At the ML-r2SCAN meta-GGA level, ZnReSiO2N2 (P-1, #2) shows a stiffness matrix element C13 of 121 GPa.